Machine-learning estimates, not calculations

formula & symmetry & system & theory & remark & result \\
\hline
rutile TiO2 & - & magnesium in place of one titanium atom next to zinc replacing a titanium atom & ML-predicted HSE06 & - & binding energy, neutral complex from neutral partners 0.59 eV \\
diamond-cubic Ge & Fd-3m & Ni atom at an interstitial site beside a Ge vacancy & surrogate HSE06 & - & association energy for v_Ge(-2) + Ni_i(0) → v_Ge–Ni_i(-2) 1.31 eV \\
hexagonal La2O3 & - & Ge substituting for La next to an interstitial Cr atom & ML-HSE06 & - & binding energy (positive if they attract) (Ge_La(-3) + Cr_i(-1) → Ge_La–Cr_i(-4)) 0.92 eV \\
HfZrO4 & Pc & Ga_Hf substitution next to Ti in place of one Zr atom, an ordered alloy & estimated HSE06 & - & binding energy when E_F lies at the conduction band's bottom -0.66 eV \\
polar orthorhombic HfO2 & - & Fe on Hf's site next to W on Hf's site & ML-predicted HSE06 & - & binding energy, neutral complex from neutral partners 2.61 eV \\
α-Al2O3 & - & lithium on the aluminum site paired with a Nb_Al substitution & ML-predicted HSE06 & - & binding energy (Fermi level at mid-gap) 1.87 eV \\
LiTaO3 & R3c & diffusing Ge interstitials [0], rhombohedral & ML-predicted r2SCAN & - & migration barrier 0.69 eV \\
monoclinic ZrO2 & - & Re on Zr's site next to a vacancy of O & ML-HSE06 & shallow levels aren't counted & thermodynamic -1/-2 level above the valence band 4.75 eV \\